- amorphous Ta0.8Hf0.2O2.4 on Si: ML-r²SCAN with hybrid band edges (remark: a learned potential made the glass; this method failed a lab check) electron barrier 0.7 eV
- Al0.7Mo0.3O1.65/Ga2AsP heterojunction: ML-r²SCAN with hybrid band edges (remark: a learned potential made the glass; this method failed a lab check) electron barrier 0.8 eV
- Zr0.4Ti0.6O2/AlGaAs2 heterojunction: ML-r²SCAN with hybrid band edges (remark: a learned potential made the glass; this method failed a lab check) electron barrier 0.1 eV
- Si0.6Ga0.4O0.72N0.72/GaN heterojunction: ML-r²SCAN with hybrid band edges (remark: a learned potential made the glass; this method failed a lab check) electron barrier 1.8 eV
- AlNbO4/ML WS2 heterojunction: ML-r²SCAN with hybrid band edges (remark: a learned potential made the glass; this method failed a lab check) electron barrier 0.5 eV
- Nb0.6Si0.4O2.3/ML MoTe2 heterojunction: ML-r²SCAN with hybrid band edges (remark: a learned potential made the glass; this method failed a lab check) electron barrier 0.0 eV
- Be0.9Ba0.1O0.86N0.1/GaN heterojunction: ML-r²SCAN with hybrid band edges (remark: a learned potential made the glass; this method failed a lab check) electron barrier 2.5 eV
- Sc0.8B0.2O1.5/GaN heterojunction: ML-r²SCAN with hybrid band edges (remark: a learned potential made the glass; this method failed a lab check) electron barrier 2.2 eV
- amorphous P0.8Y0.2O2.3 on monolayer WSe2: ML-r²SCAN with hybrid band edges (remark: a learned potential made the glass; this method failed a lab check) electron barrier 2.4 eV
- Y0.8Sr0.2O1.4/4H-SiC heterojunction: ML-r²SCAN with hybrid band edges (remark: a learned potential made the glass; this method failed a lab check) electron barrier -0.2 eV
- Zr0.1Hf0.9O2/SiGe heterojunction: ML-r²SCAN with hybrid band edges (remark: a learned potential made the glass; this method failed a lab check) electron barrier 2.0 eV
- HfN0.19O1.71/ML WSe2 heterojunction: ML-r²SCAN with hybrid band edges (remark: a learned potential made the glass; this method failed a lab check) electron barrier 1.5 eV
- P0.8Pr0.2O2.3/InP heterojunction: ML-r²SCAN with hybrid band edges (remark: a learned potential made the glass; this method failed a lab check; 4f levels left out) electron barrier 4.8 eV
- La0.9Sr0.1O1.45/Si3Ge heterojunction: ML-r²SCAN with hybrid band edges (remark: a learned potential made the glass; this method failed a lab check) electron barrier 1.9 eV
- amorphous Zn0.6Ho0.4O1.2 on InGaAs2: ML-r²SCAN with hybrid band edges, after melting in r²SCAN (remark: this method failed a lab check; 4f levels left out) electron barrier 1.3 eV
- LaPS4/ML MoSe2 heterojunction: ML-r²SCAN with hybrid band edges (remark: a learned potential made the glass; this method failed a lab check) electron barrier 1.5 eV
- Be0.7Si0.3O1.3/4H-SiC heterojunction: ML-r²SCAN with hybrid band edges (remark: a learned potential made the glass; this method failed a lab check) electron barrier 2.3 eV
- Tb0.9Al0.1O1.5/GaN heterojunction: ML-r²SCAN with hybrid band edges (remark: a learned potential made the glass; this method failed a lab check; 4f levels left out) electron barrier 1.4 eV
- amorphous Al0.8Si0.2N1.07 on Si: ML-r²SCAN with hybrid band edges (remark: a learned potential made the glass; this method failed a lab check) electron barrier 1.0 eV
- Al0.9Mg0.1O1.45/Ga2AsSb heterojunction: ML-r²SCAN with hybrid band edges (remark: a learned potential made the glass; this method failed a lab check) electron barrier 2.6 eV
- amorphous Ti0.8Hf0.2O2 on Ge: ML-r²SCAN with hybrid band edges (remark: a learned potential made the glass; this method failed a lab check) electron barrier 1.3 eV
- Sc0.8Sm0.2O1.5/GaN heterojunction: ML-r²SCAN with hybrid band edges (remark: a learned potential made the glass; this method failed a lab check; 4f levels left out) electron barrier 1.6 eV
- Al0.5Si0.5O1.27N0.32/4H-SiC heterojunction: ML-r²SCAN with hybrid band edges (remark: a learned potential made the glass; this method failed a lab check) electron barrier 1.7 eV
- Tm0.8Nb0.2O1.7/ML MoS2 heterojunction: ML-r²SCAN with hybrid band edges (remark: a learned potential made the glass; this method failed a lab check; 4f levels left out) electron barrier 2.7 eV
- Zr0.3Si0.7O2/ML WS2 heterojunction: ML-r²SCAN with hybrid band edges (remark: a learned potential made the glass; this method failed a lab check) electron barrier 2.2 eV
- Sc0.6P0.4O1.9/GaN heterojunction: ML-r²SCAN with hybrid band edges (remark: a learned potential made the glass; this method failed a lab check) electron barrier 3.1 eV
- Hf0.8Al0.2O1.16N0.5/GaN heterojunction: ML-r²SCAN with hybrid band edges (remark: a learned potential made the glass; this method failed a lab check) electron barrier 1.2 eV
- amorphous Si0.6Mg0.4O1.6 on Ge7Sn: ML-r²SCAN with hybrid band edges (remark: a learned potential made the glass; this method failed a lab check) electron barrier 4.0 eV
- Si0.6Ti0.4O1.45N0.36/Ge heterojunction: ML-r²SCAN with hybrid band edges (remark: a learned potential made the glass; this method failed a lab check) electron barrier 2.0 eV
- Ti0.8Sc0.2O1.9/4H-SiC heterojunction: ML-r²SCAN with hybrid band edges (remark: a learned potential made the glass; this method failed a lab check) electron barrier -0.4 eV
- Nb0.7Si0.3O1.71P0.43/GaN heterojunction: ML-r²SCAN with hybrid band edges (remark: a learned potential made the glass; this method failed a lab check) electron barrier 1.5 eV
- Zr0.7Be0.3O1.7/GaN heterojunction: ML-r²SCAN with hybrid band edges (remark: a learned potential made the glass; this method failed a lab check) electron barrier 1.5 eV